{"compound": "CaAgScS₃", "space_group": "P2₁/m", "system": "substitutional Ir impurity at the Sc site (Ir_Sc)", "method": "ML-HSE06 hybrid DFT", "remark": "further charges may be stable", "acceptor level (0/−) above Ev [eV]": 0.71}
{"compound": "Ga₂GeTe", "space_group": "I-42d", "system": "substitutional Al impurity at the Ge site (Al_Ge)", "method": "ML-r²SCAN+rVV10 with HSE06 band edges", "remark": "further charges may be stable", "acceptor level (0/−) above Ev [eV]": 0.00}
{"compound": "CdSnSb₂", "space_group": "I-42d", "system": "substitutional C impurity at the Sb site (C_Sb)", "method": "ML-HSE06 hybrid DFT", "remark": "further charges may be stable", "acceptor level (0/−) above Ev [eV]": 0.01}
{"compound": "K₂Ag₄S₃", "space_group": "C2/m", "system": "Ag vacancy defect (v_Ag)", "method": "ML-r²SCAN with HSE06 band edges", "remark": "further charges may be stable", "acceptor level (0/−) above Ev [eV]": 0.04}
{"compound": "Zn3BeTe4", "space_group": "P-43m", "system": "N on Te's site", "method": "ML-r²SCAN+rVV10 with HSE06 band edges", "remark": "further charges may be stable", "acceptor level (0/−) above Ev [eV]": 0.10}
{"compound": "LaSmGaAlO₆", "space_group": "Pc", "system": "Sm vacancy defect (v_Sm)", "method": "ML-r²SCAN with HSE06 band edges", "remark": "further charges may be stable; 4f levels left out", "acceptor level (0/−) above Ev [eV]": 1.09}
{"compound": "Ca7Be4In14Sn5As18", "space_group": "Pmn21", "system": "C on As's site", "method": "ML-r²SCAN with HSE06 band edges", "remark": "further charges may be stable", "acceptor level (0/−) above Ev [eV]": 0.00}
{"compound": "RbUO₂(AsO₄)", "space_group": "C2/c", "system": "U vacancy defect (v_U)", "method": "ML-r²SCAN with HSE06 band edges", "remark": "further charges may be stable", "acceptor level (0/−) above Ev [eV]": 2.08}
{"compound": "Zn₂Si₂AsP₃", "space_group": "C2", "system": "substitutional Fe impurity at the Zn site (Fe_Zn)", "method": "ML-r²SCAN with HSE06 band edges", "remark": "further charges may be stable", "acceptor level (0/−) above Ev [eV]": 1.41}
{"compound": "Ni2HgSiSe2S2", "space_group": "Fmm2", "system": "S vacancy", "method": "ML-DD-RSH-CAM", "remark": "further charges may be stable", "acceptor level (0/−) above Ev [eV]": 1.37}
{"compound": "Sr₆SeTe₅", "space_group": "Pbam", "system": "substitutional Ni impurity at the Sr site (Ni_Sr)", "method": "ML-r²SCAN+rVV10 with HSE06 band edges", "remark": "further charges may be stable", "acceptor level (0/−) above Ev [eV]": 1.31}
{"compound": "AgCu₂PS₄", "space_group": "Pmn2₁", "system": "substitutional Cl impurity at the S site (Cl_S)", "method": "ML-HSE06 hybrid DFT", "remark": "further charges may be stable", "acceptor level (0/−) above Ev [eV]": 1.13}
{"compound": "ZrOSe", "space_group": "P2₁3", "system": "substitutional Al impurity at the Zr site (Al_Zr)", "method": "ML-r²SCAN with HSE06 band edges", "remark": "further charges may be stable", "acceptor level (0/−) above Ev [eV]": 0.37}
{"compound": "RaBi₂O₄", "space_group": "C2/c", "system": "substitutional C impurity at the O site (C_O)", "method": "ML-HSE06 hybrid DFT", "remark": "further charges may be stable", "acceptor level (0/−) above Ev [eV]": 2.76}
{"compound": "CaAs₂O₆", "space_group": "P-31m", "system": "substitutional C impurity at the As site (C_As)", "method": "ML-r²SCAN with HSE06 band edges", "remark": "further charges may be stable", "acceptor level (0/−) above Ev [eV]": 2.37}
{"compound": "FeP₄", "space_group": "P2₁/c", "system": "substitutional Ta impurity at the P site (Ta_P)", "method": "ML-HSE06 hybrid DFT", "remark": "further charges may be stable", "acceptor level (0/−) above Ev [eV]": 1.56}
{"compound": "MgCdGe2As4", "space_group": "I-4", "system": "Mg vacancy", "method": "ML-r²SCAN with HSE06 band edges", "remark": "further charges may be stable", "acceptor level (0/−) above Ev [eV]": 0.17}
{"compound": "CdMg₃Se₄", "space_group": "P-4m2", "system": "substitutional Br impurity at the Se site (Br_Se)", "method": "ML-HSE06 hybrid DFT", "remark": "further charges may be stable", "acceptor level (0/−) above Ev [eV]": 3.01}
{"compound": "Ag₂SnS₂Se", "space_group": "Cmc2₁", "system": "Ag vacancy defect (v_Ag)", "method": "ML-r²SCAN+rVV10 with HSE06 band edges", "remark": "further charges may be stable", "acceptor level (0/−) above Ev [eV]": 0.09}
{"compound": "BaSr2AlO4F", "space_group": "I4/mcm", "system": "F vacancy", "method": "ML-DD-RSH-CAM", "remark": "further charges may be stable", "acceptor level (0/−) above Ev [eV]": 6.01}
{"compound": "Ba₂MgAs₂", "space_group": "Ibam", "system": "As vacancy defect (v_As)", "method": "ML-DD-RSH-CAM", "remark": "further charges may be stable", "acceptor level (0/−) above Ev [eV]": 1.80}
{"compound": "CaTi₂F₁₀", "space_group": "C2/c", "system": "F vacancy defect (v_F)", "method": "ML-r²SCAN with HSE06 band edges", "remark": "further charges may be stable", "acceptor level (0/−) above Ev [eV]": 6.66}
{"compound": "K3AgHgSbP", "space_group": "Pc", "system": "Ge on Sb's site", "method": "ML-r²SCAN+rVV10 with HSE06 band edges", "remark": "further charges may be stable", "acceptor level (0/−) above Ev [eV]": 0.76}
{"compound": "C₂H₅NO", "space_group": "R3c", "system": "substitutional Si impurity at the C site (Si_C)", "method": "ML-HSE06 hybrid DFT", "remark": "further charges may be stable", "acceptor level (0/−) above Ev [eV]": 5.50}